# Predictions of a model fitted to DFT for real and hypothetical materials

compound & theory & remark & Young's modulus [GPa] \\
\hline
Ta$_{2}$O$_{5}$-doped ZrO$_{2}$ glass (15.6 mol% Ta$_{2}$O$_{5}$) & ML-r2SCAN+rVV10 & a learned potential made the glass & 127 \\
SiO$_{2}$-La$_{2}$O$_{3}$-WO$_{3}$ glass (31.1 mol% WO$_{3}$ and 19.8 mol% La$_{2}$O$_{3}$, balance SiO$_{2}$) & ML-r2SCAN+rVV10 & a learned potential made the glass & 55 \\
Nb$_{2}$O$_{5}$/La$_{2}$O$_{3}$-doped TeO$_{2}$ glass (9.9 mol% Nb$_{2}$O$_{5}$ and 7 mol% La$_{2}$O$_{3}$) & ML-r2SCAN+rVV10 & a learned potential made the glass & 49.7 \\
non-crystalline Co$_{69}$P$_{31}$ & ML-DFT-r2SCAN & a learned potential made the glass; the modulus is about 15% above a fully relaxed glass's & 178 \\
amorphous Ag22Ti16Se62 & ML-r2SCAN+rVV10 & a learned potential made the glass & 34.0 \\
Al$_{2}$O$_{3}$-SiO$_{2}$ glass (40.8 mol% Al$_{2}$O$_{3}$, balance SiO$_{2}$) & ML-r2SCAN+rVV10 & a learned potential made the glass & 103 \\
Te$_{45}$Sb$_{33}$Si$_{22}$ glass & ML-r2SCAN+rVV10 & a learned potential made the glass & 23.3 \\
Se$_{49}$Ge$_{32}$As$_{13}$Te$_{6}$ glass & ML-r2SCAN+rVV10 & a learned potential made the glass & 21.3 \\
amorphous B38Ge5Sb6Te51 & ML-r2SCAN+rVV10 & a learned potential made the glass & 33.2 \\
In$_{0.95}$La$_{0.05}$O$_{1.5}$ glass & ML-r2SCAN+rVV10 & a learned potential made the glass & 107 \\
non-crystalline Co$_{75}$Mo$_{16}$B$_{9}$ & ML-DFT-r2SCAN & a learned potential made the glass; the modulus is about 15% above a fully relaxed glass's & 169 \\
SnO$_{2}$-Ga$_{2}$O$_{3}$-Ta$_{2}$O$_{5}$ glass (16.9 mol% Ga$_{2}$O$_{3}$ and 13 mol% Ta$_{2}$O$_{5}$, balance SnO$_{2}$) & ML-r2SCAN+rVV10 & a learned potential made the glass & 121 \\
amorphous Ta73Si14Al13 oxide & ML-r2SCAN+rVV10 & a learned potential made the glass & 86 \\
amorphous Ta64Si20Hf16 oxynitride with 20% N & ML-r2SCAN+rVV10 & a learned potential made the glass & 113 \\
amorphous Hf47Si31Ta9Cu13 & ML-DFT-r2SCAN & a learned potential made the glass; the modulus is about 15% above a fully relaxed glass's & 144 \\
Zr$_{0.52}$Sr$_{0.33}$La$_{0.15}$O$_{0.62}$N$_{0.65}$ glass & ML-r2SCAN+rVV10 & a learned potential made the glass & 85 \\